Estimated by a model fitted to DFT

B on Ga's site next to Fe on Ga's site in beta-Ga2O3 (C2/m) was studied in estimated HSE (remark: shallow levels aren't counted), where its transition level above valence band (0/-1) equals 3.69 eV.
Within ML-predicted HSE, C on Si's site next to P on N's site in beta-Si3N4 (P63/m) (remark: shallow levels aren't counted) is found to have a transition level above valence band (-2/-4) of 5.48 eV.
Within estimated HSE, the (Sb_Si + Cu_i) complex in 4H-silicon carbide (P6_3mc, hexagonal) is found to have a binding energy (positive if they attract) (Sb_Si(+1) + Cu_i(-1) → Sb_Si–Cu_i(0)) of 0.7 eV.
The (Hf_In + Si_Zn) complex in IGZO (P2/m, monoclinic) (long-range-ordered alloy) was studied in surrogate HSE, where its binding energy (positive if they attract) (Hf_In(+1) + Si_Zn(+2) → Hf_In–Si_Zn(+3)) equals -0.39 eV.
Within surrogate HSE, the (N_O + Si_O) complex in baddeleyite-type hafnium oxide is found to have a binding energy (positive if they attract) (Fermi level at the host's own trapped hole's level) of -3.72 eV.
Within ML-HSE, the (Si_N + Ti_Al) complex in wurtzite aluminum nitride is found to have a binding energy (positive if they attract) (Si_N(-1) + Ti_Al(0) → Si_N–Ti_Al(-1)) of 0.53 eV.
Within surrogate HSE, the (S_O + Sc_Si) complex in quartz (silica) (P3_221, trigonal) is found to have a binding energy (positive if they attract) (S_O(0) + Sc_Si(-1) → S_O–Sc_Si(-1)) of 0.35 eV.
The (Cl_As + Se_As) complex in zincblende gallium arsenide (F-43m, cubic) was studied in ML-estimated HSE, where its binding energy (positive if they attract) (between neutral defects) equals 0.31 eV.
The (Re_Zr + V_Zr) complex in m-zirconia was studied in ML-predicted HSE, where its binding energy (positive if they attract) (between neutral defects) equals 4.67 eV.
Within surrogate HSE, Ga on In's site next to interstitial Fe in bixbyite In2O3 (Ia-3) is found to have a binding energy (positive if they attract) (Fermi level at the conduction band's bottom) of 0.29 eV.
The (La_Si + Nb_Si) complex in zircon-type hafnium silicate was studied in surrogate HSE, where its binding energy (positive if they attract) (La_Si(-1) + Nb_Si(0) → La_Si–Nb_Si(-1)) equals 0.22 eV.
Within ML-predicted HSE, the (I_N + Na_i) complex in wurtzite gallium nitride (P6_3mc, hexagonal) is found to have a binding energy (positive if they attract) (I_N(0) + Na_i(+1) → I_N–Na_i(+1)) of 0.27 eV.
Within ML-estimated HSE, interstitial H next to interstitial N in alpha-Al2O3 (R-3c) (remark: shallow levels aren't counted) is found to have a transition level below conduction band (0/-2) of 1.62 eV.
Se on O's site next to interstitial F in cubic Sc2O3 (Ia-3) was studied in surrogate HSE, where its binding energy (positive if they attract) (Fermi level at the conduction band's bottom) equals 0.41 eV.
Within surrogate HSE, the (Y_Hf + Co_i) complex in HZO (Pc, monoclinic) (long-range-ordered alloy) is found to have a binding energy (positive if they attract) (between neutral defects) of 3.93 eV.
Within estimated HSE, the (Na_Be + V_Be) complex in wurtzite beryllium oxide (P6_3mc, hexagonal) (remark: shallow levels aren't counted) is found to have a transition level above valence band (+2/+1) of 0.14 eV.
The (Li_Si + Na_i) complex in diamond cubic silicon (Fd-3m, cubic) was studied in ML-estimated HSE (remark: shallow levels aren't counted), where its transition level above valence band (+1/0) equals 0.04 eV.
Interstitial vanadium (V, which isn't a vacancy) next to interstitial vanadium (V, which isn't a vacancy) in alpha-quartz GeO2 (P3121) was studied in ML-estimated HSE, where its binding energy (positive if they attract) (Fermi level at mid-gap) equals -0.65 eV.
Within ML-r²SCAN, Ge migration by the interstitial mechanism in SnO2 (P42/mnm) (rutile, charge +2) is found to have a migration barrier of 0.97 eV.
Al on Si's site next to interstitial Li in zinc-blende SiGe (F-43m) (an ordered alloy) was studied in ML-HSE, where its binding energy (positive if they attract) (Fermi level at the conduction band's bottom) equals 0.4 eV.
Within surrogate HSE, Ca on Ti's site next to In on Ti's site in anatase TiO2 (I41/amd) is found to have a binding energy (positive if they attract) (Ca_Ti(0) + In_Ti(0) → Ca_Ti–In_Ti(0)) of 0.34 eV.